These calculated values have been blurred a little, so none is exact

Q: What does approximate HSE06 give for F on O's site next to a vacancy of O in HfO2 (Pca21)?
A: The transition level above valence band (-1/-3) is 5.48 eV.

Q: What does approximate HSE06 give for a pair made of silicon-site magnesium and silicon-site boron (Mg_Si–B_Si) in 4H-silicon carbide (P6₃mc) (remark: B_Si–Mg_Si can rearrange into a lower defect)?
A: The binding energy (positive if they attract) (B_Si(0) + Mg_Si(+1) → B_Si–Mg_Si(+1)) is 0.29 eV.